Machine-learning estimates, not calculations

formula & space group & system & theory & remark & result \\
\hline
rutile SnO2 & - & single F interstitial paired with C at a site normally held by O at nearest-neighbour distance & ML-estimated HSE06 & shallow levels aren't counted & +3/+1 level relative to the VBM 1.77 eV \\
β-Ga2O3 & C2/m & Cd occupying one Ga site directly beside one Li atom in an interstitial position & ML-predicted HSE06 & shallow levels aren't counted & transition level above valence band (+1/0) 0.54 eV \\
diamond & - & As at a C site paired with an extra, interstitial Cr atom & surrogate HSE06 & - & binding energy at E_F = mid-gap -0.18 eV \\
2H-WS2 & P63/mmc & Zr on the W site beside O in place of one S atom & ML-HSE06 & - & complex binding energy for total charge -2 0.44 eV \\
baddeleyite (ZrO2) & - & C_i-Cl_i pair & ML-predicted HSE06 & - & binding energy when E_F lies at the conduction band's bottom 0.22 eV \\
wurtzite AlN & P63mc & B_Al substitution paired with a tellurium atom occupying a nitrogen site & estimated HSE06 & - & binding energy for all-neutral constituents 1.7 eV \\
alpha-quartz GeO2 & P3121 & Lu on Ge's site next to a vacancy of O & ML-predicted HSE06 & - & binding energy associated with Lu_Ge(0) + v_O(+2) → Lu_Ge–v_O(+2) 1.7 eV \\
4H-SiC & - & 1NN complex of a single O atom replacing C with Pt on the C sublattice & estimated HSE06 & - & binding energy (positive if they attract) (O_C(+1) + Pt_C(0) → O_C–Pt_C(+1)) 1.51 eV \\